| Formula | Space group | Theory | E(next same-spin CB) − E(lowest CB) [eV] |
|---|---|---|---|
| Mn10H12Cl4CoI2 | Imm2 | ML-r2SCAN+rVV10 | 0.11 |
| CrTiSbO6 | P-31c | ML-r2SCAN+U | 0.01 |
| Cr7PaCl12 | R-3 | ML-r2SCAN+rVV10 | 0.03 |
| EuB2Se4 | P21/c | ML-r2SCAN meta-GGA | 0.03 |
| CdGeCoO6 | P-31c | ML-r2SCAN meta-GGA | 0.01 |
| CaRe(PO4)2 | C2/m | ML-r2SCAN+U | 0.15 |
| BaCr(PO4)F2 | P21/c | ML-r2SCAN+U | 0.00 |
| Dy4MnSe7 | C2/m | ML-r2SCAN+rVV10 | 0.42 |
| IrPUS6 | P-31c | ML-r2SCAN+U | 0.01 |
| Zn4Cu4P8Se7S21 | C2 | ML-r2SCAN meta-GGA | 0.03 |
| Na2InCrF8 | P-1 | ML-r2SCAN+U | 0.35 |
| RaGeIrO6 | P-31c | ML-r2SCAN meta-GGA | 0.04 |
| Na6CaMn3Mo4F29 | Cmmm | ML-r2SCAN+U | 0.05 |
| AgCoO3 | R-3 | ML-r2SCAN+U | 0.05 |
| ZnMn2SbO6 | P-4m2 | ML-r2SCAN+U | 1.46 |
| Sr2TiV3Ru2O15 | C222 | ML-r2SCAN meta-GGA | 0.07 |
| K2Mn2WO6 | C2 | ML-r2SCAN+U | 0.21 |
| FeMo2As2WO11 | C2 | ML-r2SCAN+U | 0.08 |
| KCaV2TeP2O13 | P2 | ML-r2SCAN+U | 0.01 |
| Ba2MnBr6 | P21/c | ML-r2SCAN+U+rVV10 | 0.02 |
| K2PuGeTe4 | P2/m | ML-r2SCAN+rVV10 | 0.03 |
| KCoMo2O8 | P-1 | ML-r2SCAN+U | 0.28 |
| MnRuSnO6 | P42nm | ML-r2SCAN+U | 0.05 |
| Zn14In7Mo8O45 | C2/m | ML-r2SCAN+U | 0.05 |